Estimates for ideal, clean interfaces

ML-predicted r²SCAN+rVV10 gives Cmcm HfGe2(010) on C2/c BiVO4(010) (remark: this method failed a lab check: work of separation) a work of separation (WoS) of 2.11 J/m^2.
ML-predicted r²SCAN+rVV10 predicts that the Co(10-10) [P6_3/mmc]/InN(0001)B [P6_3mc] interface (remark: this method failed a lab check: work of separation) has a work of separation (WoS) of 3.16 J/m^2.
ML-predicted r²SCAN+rVV10 gives the TaTe2(20-1) [C2/m]/W(100) [Im-3m] interface a work of separation (WoS) of 2.16 J/m^2.
ML-predicted r²SCAN+rVV10 predicts that the Pd(110) [Fm-3m]/ZnS(100) [F-43m] interface (remark: this method failed a lab check: work of separation) has a work of separation (WoS) of 2.45 J/m^2.
ML-predicted r²SCAN+rVV10 gives the NdN(100) [Fm-3m]/NaMgF3(101) [Pnma] interface a work of separation (WoS) of 1.41 J/m^2.
ML-predicted r²SCAN+rVV10 gives the BaAgSb(0001) [P6_3/mmc]/CdCl2(0001) [R-3m] interface a work of separation (WoS) of 0.3 J/m^2.
ML-predicted r²SCAN+rVV10 gives Pm-3m HfIr3(111) on Pnma Co2Si(001) a work of separation (WoS) of 4.76 J/m^2.
ML-predicted r²SCAN+rVV10 predicts that P42/mnm MoO2(001) on P42/mnm TaO2(100) has a work of separation (WoS) of 1.38 J/m^2.
ML-predicted r²SCAN+rVV10 predicts that the Ge2As2Te5(0001) [P-3m1]/La2O2S(0001) [P-3m1] interface has a work of separation (WoS) of 0.4 J/m^2.
ML-predicted r²SCAN+rVV10 gives the RuAl(110)–B-terminated MgB2(10−14) interface (remark: this method has passed no lab check, and failed one on pairs that react) an interfacial cleavage energy of 2.81 J/m^2.
ML-predicted r²SCAN+rVV10 gives Cmcm Pd3S(111) on Pnma GeSe(100) (remark: this method failed a lab check: work of separation) a work of separation (WoS) of 1.63 J/m^2.
ML-predicted r²SCAN+rVV10 predicts that the Hf3Te2(001) [I4/mmm]/Re(0001) [P6_3/mmc] interface has a work of separation (WoS) of 1.41 J/m^2.
ML-predicted r²SCAN+rVV10 gives the YPd3(100) [Pm-3m]/Au(100) [Fm-3m] interface a work of separation (WoS) of 3.59 J/m^2.
ML-predicted r²SCAN+rVV10 predicts that the AlTi4N3(0001) [P6_3/mmc]/SrTiO3(110) [Pm-3m] interface (remark: this method failed a lab check: work of separation) has a work of separation (WoS) of 2.79 J/m^2.
ML-predicted r²SCAN+rVV10 predicts that the RbSmO2(0001) [R-3m]/CdBr2(0001) [P6_3mc] interface has a work of separation (WoS) of 0.26 J/m^2.
ML-predicted r²SCAN+rVV10 gives I-42m Cu2ZnSiTe4(110) on P-43m Cu3TaTe4(110) a work of separation (WoS) of 0.58 J/m^2.